Machine-learning estimates for possibly hypothetical materials (not first-principles results):

According to ML-DFT-r2SCAN, Pd8Ge2Ga [C2/m, #12] has an Im(ε) at 633 nm of 18.0.
At the ML-DFT-r2SCAN level, Al14PtGa [Amm2, #38] shows an Im(ε) at 633 nm of 32.0.
According to ML-DFT-r2SCAN, CuAgFe2 [P4/mmm, #123] has an Im(ε) at 633 nm of 14.6.
According to ML-DFT-r2SCAN, Nb3Ir2Au3 [P-62m, #189] has an Im(ε) at 633 nm of 25.5.
At the ML-DFT-r2SCAN level, Cu6NiSn2AsRh3 [R-3m, #166] shows an Im(ε) at 633 nm of 16.8.
According to ML-DFT-r2SCAN, DyWC2 [Pnma, #62] has an Im(ε) at 633 nm of 18.2.
At the ML-DFT-r2SCAN level, Ba2CaPt7Al2 [R-3m] shows an Im(ε) at 633 nm of 18.3.
According to ML-DFT-r2SCAN, MnNi2P4 [C2/m] has an Im(ε) at 633 nm of 21.9.
At the ML-DFT-r2SCAN level, Hf6Zr2Nb4Zn7 [R-3m, #166] shows an Im(ε) at 633 nm of 23.1.
According to ML-DFT-r2SCAN, Mg3Sc3Ir8W2 [P4/mmm, #123] has an Im(ε) at 633 nm of 22.5.
At the ML-DFT-r2SCAN level, Pd8InGa2 [R-3m, #166] shows an Im(ε) at 633 nm of 17.7.
At the ML-DFT-r2SCAN level, Ga2SiHgPt10 [P4/mmm, #123] shows an Im(ε) at 633 nm of 39.0.